ML-r²SCAN with HSE06's shift predicts that non-crystalline 71.4SiO2-9.9Ta2O5-18.7ZrO2 (mol%) (remark: a learned potential made the glass; this method failed a lab check) has a predicted E_g (Tauc) of 5.43 eV.
ML-r²SCAN with HSE06's shift gives non-crystalline Si20Ge22Ga54Te4 (remark: a learned potential made the glass; this method failed a lab check) a predicted E_g (Tauc) of 0.83 eV.
ML-r²SCAN with HSE06's shift gives non-crystalline 63.2Ta2O5-12.3Ga2O3-24.6TeO2 (mol%) (remark: a learned potential made the glass; this method failed a lab check) a predicted E_g (Tauc) of 4.48 eV.
ML-r²SCAN with HSE06's shift gives amorphous La47Zr39Si14 oxide (remark: a learned potential made the glass; this method failed a lab check) a predicted E_g (Tauc) of 5.36 eV.
ML-r²SCAN with HSE06's shift gives non-crystalline As32Ge30Se38 (remark: a learned potential made the glass; this method failed a lab check) a predicted E_g (Tauc) of 1.02 eV.
ML-r²SCAN with HSE06's shift gives amorphous Zn54B46 oxide (remark: a learned potential made the glass; this method failed a lab check) a predicted E_g (Tauc) of 4.08 eV.
ML-r²SCAN with HSE06's shift gives non-crystalline Si0.94Zr0.06O1.714N0.19 (remark: a learned potential made the glass; this method failed a lab check) a predicted E_g (Tauc) of 5.38 eV.
ML-r²SCAN with HSE06's shift predicts that non-crystalline La0.54Zr0.32Si0.14O1.093N0.425 (remark: a learned potential made the glass; this method failed a lab check) has a predicted E_g (Tauc) of 3.55 eV.
ML-r²SCAN with HSE06's shift gives amorphous Si72Zr16Al12 oxide (remark: a learned potential made the glass; this method failed a lab check) a predicted E_g (Tauc) of 5.95 eV.
ML-r²SCAN with HSE06's shift gives amorphous Sb16Ge21Se49Te14 (remark: a learned potential made the glass; this method failed a lab check) a predicted E_g (Tauc) of 1.22 eV.
ML-r²SCAN with HSE06's shift predicts that non-crystalline 89.5SnO2-10.5B2O3 (mol%) (remark: a learned potential made the glass; this method failed a lab check) has a predicted E_g (Tauc) of 2.50 eV.
ML-r²SCAN with HSE06's shift predicts that non-crystalline 61.3Al2O3-25.8MgO-12.9SiO2 (mol%) (remark: a learned potential made the glass; this method failed a lab check) has a predicted E_g (Tauc) of 5.42 eV.